Neural-network predictions for possibly hypothetical materials (not simulated directly).

ML-r2SCAN run on Hf3Mn2Au (space group P4/mmm, tetragonal) finished: reflectivity at 650 nm = 52.1 %
ML-r2SCAN run on Nb7Mn (space group I4/mmm, tetragonal) finished: reflectivity at 650 nm = 64.5 %
ML-r2SCAN run on Ti5Sn3Se (space group I4/mcm, tetragonal) finished: reflectivity at 650 nm = 49.3 %
ML-r2SCAN run on FePd4Ag4 (space group I4/mmm) finished: reflectivity at 650 nm = 64.2 %
ML-r2SCAN run on FeIrTe4 (space group P21/c, monoclinic) finished: reflectivity at 650 nm = 46.5 %
ML-r2SCAN+rVV10 run on Y4BiP2Se (space group P2/m, monoclinic) finished: reflectivity at 650 nm = 30.7 %
ML-r2SCAN+rVV10 run on Hf2GaN (space group P63/mmc, hexagonal) finished: reflectivity at 650 nm = 51.7 %
ML-r2SCAN run on YFeNC (space group P4/nmm) finished: reflectivity at 650 nm = 40.4 %
ML-r2SCAN run on Sr3GeSi3 (space group C2/m) finished: reflectivity at 650 nm = 38.1 %
ML-r2SCAN run on BaRuC3 (space group I4mm) finished: reflectivity at 650 nm = 40.4 %
ML-r2SCAN run on Ca2RhAuAl4 (space group Amm2, orthorhombic) finished: reflectivity at 650 nm = 56.1 %
ML-r2SCAN run on Pt3Ru2Al9 (space group Immm) finished: reflectivity at 650 nm = 47.6 %
ML-r2SCAN run on Y6V2Zn (space group Immm, orthorhombic) finished: reflectivity at 650 nm = 54.2 %
ML-r2SCAN run on Ta4Fe3Cu7Te7 (space group P-3m1, trigonal) finished: reflectivity at 650 nm = 43.8 %
ML-r2SCAN run on Nb5VFe6 (space group Immm, orthorhombic) finished: reflectivity at 650 nm = 55.7 %
ML-r2SCAN run on BaCaMg2Ge2 (space group P-3m1, trigonal) finished: reflectivity at 650 nm = 48.1 %
ML-r2SCAN+rVV10 run on Ba14In9Ga7Sb10 (space group P21/m, monoclinic) finished: reflectivity at 650 nm = 43.6 %
ML-r2SCAN run on MgZn2Al (space group Amm2, orthorhombic) finished: reflectivity at 650 nm = 76.5 %
ML-r2SCAN run on Pt9AuMn2 (space group P4/mmm, tetragonal) finished: reflectivity at 650 nm = 67.6 %
ML-r2SCAN run on Sc4Co2AlSb4 (space group P4/mmm, tetragonal) finished: reflectivity at 650 nm = 46.7 %
ML-r2SCAN run on TaRh6In5 (space group Cmmm, orthorhombic) finished: reflectivity at 650 nm = 50.6 %
ML-r2SCAN run on HfBaAs (space group Pnma) finished: reflectivity at 650 nm = 34.2 %
ML-r2SCAN run on HfTi12Bi2As5 (space group Cm, monoclinic) finished: reflectivity at 650 nm = 52.7 %
ML-r2SCAN run on HfSc6As2CS6 (space group P-4m2, tetragonal) finished: reflectivity at 650 nm = 34.3 %